# Estimates from a network trained on simulations for possibly hypothetical materials (not simulated directly)

When F1 H12 N1 S1 Si13 (P21) is calculated with ML-r²SCAN, the r2SCAN gap without SOC is 2.30 eV.
When In1 Ir5 (Cmmm) is calculated with ML-r²SCAN, the Fermi-level spin polarization magnitude is 1.9 %.
We ran ML-r2SCAN+U on Co1 In2 O6 Te1 (R3) and found that its maximum integrated spin magnetization within an atomic sphere is 2.61 μB.
When In1 Mg6 Si2 (Immm) is calculated with ML-r²SCAN, the smallest principal plasma frequency is 3.24 eV.